{"compound": "MgIrN4", "space_group": "Pbcm, No. 57", "system": "(0 0 1) slab", "method": "ML-r²SCAN", "γ_surf [J m-2]": 0.8}
{"compound": "amorphous Nb–Ti–Ga–O (15.5 at.% Nb, 11.4 at.% Ti, 4.7 at.% Ga and 68.5 at.% O)", "method": "ML-r2SCAN with HSE06's shift", "remark": "a learned potential made the glass; this method failed a lab check", "estimated Tauc gap [eV]": 4.1}
{"compound": "C14H10IMnN2O3S", "space_group": "P-1, No. 2", "method": "ML-r2SCAN+rVV10", "mh [mₑ]": 16}
{"compound": "Ag(110)/Sb2S3(100) stack", "method": "ML-r2SCAN+rVV10 with HSE06 band edges", "remark": "this method failed a lab check", "Schottky barrier Φn [eV]": 0.4}
{"compound": "Y6TeO12", "space_group": "R-3, No. 148", "system": "Sb-for-O substitution", "method": "ML-HSE06", "remark": "further charges may be stable", "acceptor ionization energy (0/−) [eV]": 3.3}
{"compound": "K23Ag(CN2)12", "space_group": "Cm, No. 8", "method": "ML-r²SCAN", "bulk modulus K [GPa]": 31}
{"compound": "Ni3GaAlGe", "space_group": "P-6m2, No. 187", "method": "ML-PBEsol", "bulk modulus K [GPa]": 155}
{"compound": "Al2Si2O7", "space_group": "C2/c, No. 15", "method": "ML-r²SCAN", "bulk modulus K [GPa]": 148}
{"compound": "Na3Mg2P5O16", "space_group": "P2/c", "system": "P migration by the vacancy mechanism, charge: 2, path: the easiest", "method": "ML-r2SCAN on a learned potential's paths", "activation barrier for hopping [eV]": 1.8}
{"compound": "Na2CdSnS4", "space_group": "I-42m, No. 121", "system": "Sn vacancy, in the growth that favours it most", "method": "ML-r2SCAN+rVV10 with HSE06 band edges", "remark": "further charges may be stable", "formation energy ΔEf with the Fermi level at the center of the bandgap [eV]": 2.4}
{"compound": "CaZr0.25Ti0.75O3/LaScO3 on NdGaO3(001)", "method": "an ML model of a dielectric-dependent hybrid+SOC", "remark": "this method failed a lab check", "CBO (LaScO3 − CaZr0.25Ti0.75O3) [eV]": 2.3}
{"compound": "amorphous Si66Sc24Y10 oxide", "method": "an ML model of a learned potential", "mass per unit volume [g/cc]": 2.8}
{"compound": "BaSrPd2Bi4", "space_group": "I4mm, No. 107", "method": "ML-r2SCAN+rVV10", "estimated Eg [eV]": 0.0}
{"compound": "Li2Hf3Zr3N8", "space_group": "P-3m1, No. 164", "system": "(10-11) slab", "method": "ML-r²SCAN", "work function φ [eV]": 2.9}
{"compound": "Ta2AlC(0001) deposited on Ba2ZrS4(001)", "method": "ML-r2SCAN+rVV10", "remark": "this method failed a lab check", "ideal work of separation [J m-2]": 1.8}
{"compound": "KNbO3/SrZrxHf1−xO3 (x = 0.75) heterostructure, strained to BaPbO3 (001)", "method": "an ML model of a dielectric-dependent hybrid+SOC", "remark": "this method failed a lab check", "CBO (SrZr0.75Hf0.25O3 − KNbO3) [eV]": 2.7}
{"compound": "HoAu3In7", "space_group": "R-3c, No. 167", "method": "ML-r²SCAN", "room-temperature resistivity [uOhm cm]": 24}
{"compound": "Cr5O8", "space_group": "C2/m, No. 12", "method": "ML-r2SCAN+rVV10", "ΔEf [eV atom⁻¹]": -2.4}
{"compound": "Ca3YV2Co2Ru6", "space_group": "P-1, No. 2", "method": "ML-r²SCAN", "bulk modulus K [GPa]": 122}
{"compound": "Mg14ZnPtO16", "space_group": "Pmmm, No. 47", "method": "ML-HSE06", "estimated Eg [eV]": 2.2}
{"compound": "Hg3SeS2", "space_group": "P4_2/mnm, No. 136", "method": "ML-r2SCAN+rVV10", "remark": "without LO-TO splitting", "top zone-centre optical mode [cm-1]": 276}
{"compound": "GaAl4As5", "space_group": "Imm2, No. 44", "method": "ML-r²SCAN", "r2SCAN electronic dielectric constant": 9}
{"compound": "Ir2ZnIn2", "space_group": "P-3m1, No. 164", "system": "(10-13) slab", "method": "ML-r²SCAN", "work function φ [eV]": 4.5}
{"compound": "CuBe2AlTe4", "space_group": "P1, No. 1", "method": "ML-r2SCAN and r2SCAN+rVV10", "ε∞": 7.8}